Estimates for ideal, clean interfaces

Compound & Theory & Remark & Work of separation [J/m^2] \\
\hline
cubic MgAu(110) on top of titanium dioxide (110) (P4$_{2}$/mnm) & estimated r2SCAN+rVV10 & this method failed a lab check: work of separation & 1.24 \\
tetragonal dimolybdenum boride (101) on top of cubic LiZn(110) & estimated r2SCAN+rVV10 & - & 2.96 \\
orthorhombic Cu$_{3}$Sn(100) on top of MoSi2-type TaNi$_{2}$(001) & estimated r2SCAN+rVV10 & - & 3.37 \\
B2 YAg(111) on top of bcc tungsten(110) & estimated r2SCAN+rVV10 & - & 3.08 \\
rhombohedral RbLuO$_{2}$(0001) on top of trigonal tin diselenide (0001) & estimated r2SCAN+rVV10 & - & 0.51 \\
tetragonal dihafnium silicide (101) on top of bcc cesium(110) & estimated r2SCAN+rVV10 & - & 0.7 \\
tetragonal tin(110) on top of rhombohedral Sb$_{2}$TeSe$_{2}$(0001) & estimated r2SCAN+rVV10 & this method failed a lab check: work of separation & 0.36 \\
rhombohedral trinickel diselenide (10$\bar{1}$1) on top of L21 Co$_{2}$FeAl(100) & estimated r2SCAN+rVV10 & - & 2.47 \\
Im-3m Mo(110) on P-3m1 CaI2(0001) & estimated r2SCAN+rVV10 & this method failed a lab check: work of separation & 0.33 \\
Fm-3m Ac(110) on Pnma MoO3(100) & estimated r2SCAN+rVV10 & this method failed a lab check: work of separation & 4.92 \\
barium(110) bonded to titanium disilicide (010) (C49 structure) & estimated r2SCAN+rVV10 & this method has passed no lab check, and failed one on pairs that react & 1.83 \\
Pm-3m NdCd(100) on P63/mmc Hf(0001) & estimated r2SCAN+rVV10 & - & 2.71 \\
I4/mcm Pt3Ge(101) on P42/mnm MgF2(101) & estimated r2SCAN+rVV10 & this method failed a lab check: work of separation & 0.6 \\
P63/mmc LaSeF(10-10) on P-4m2 AlInP2(001) [zincblende (100)] & estimated r2SCAN+rVV10 & - & 0.63 \\
hexagonal tungsten carbide (10$\bar{1}$0) on top of tetragonal CuBSe$_{2}$(110) & estimated r2SCAN+rVV10 & this method failed a lab check: work of separation & 1.31 \\
cubic LaPd$_{3}$(100) on top of cubic iridium(100) & estimated r2SCAN+rVV10 & - & 4.46 \\